Estimates, from a fitted model

# ML-estimated bulk modulus B [GPa]; ML-estimated heat of formation [eV/atom]; ML-estimated thermal conductivity λ [W/(m K)]; ML-estimated Debye temperature [K]
ordered Sn0.25Si0.75S (R3m) | 36.6, -0.58, 1.79, 287
Co(BrO3)2 | 23.9, -0.27, 2.49, 246
RbYSe2 | 39.3, -2.0, 2.42, 236
Sr2RePO6 | 107, -2.7, 2.66, 367
CaCuTe2 | 45.3, -0.9, 10.7, 190
GaH3 | 8.8, 0.17, 6.0, 257
CsEuFe4Sb4 | 39.4, -0.34, 1.68, 206
Fm-3m Cd2Ge | 59, 0.01, 17.6, 230
Na3TlF6 | 40.6, -2.6, 2.08, 294
Au0.19Ni0.81Te2 | 56, -0.19, 12.9, 215
Im-3 Na0.9Li0.1Fe4Sb12 | 89, -0.12, 1.67, 289
nickel dioxide | 75, -0.77, 61, 472
GdCoO3 | 177, -2.6, 5.6, 463
Ti2Al0.02Ag0.98C | 141, -0.56, 19.2, 414
Ge0.79Sn0.21Te | 33.9, -0.23, 1.13, 194
gold monosulfide | 34.7, -0.04, 4.08, 143
HfMgNi | 100, -0.32, 14.7, 272
EuGdFe2O5 | 135, -2.7, 3.15, 387
YAl12 | 78, -0.18, 52, 447
CeFe2Te4 | 36.1, -0.71, 1.45, 189
SeFO | 21.3, -1.2, 1.86, 218
Zn0.96Cu0.03Pb0.0099Sn0.0001CO3 | 126, -1.7, 3.36, 522
In0.4959Ga0.0431Nb3Te4 | 74, -0.53, 1.50, 211
B5.88Gd0.12Se | 152, -0.35, 30.1, 837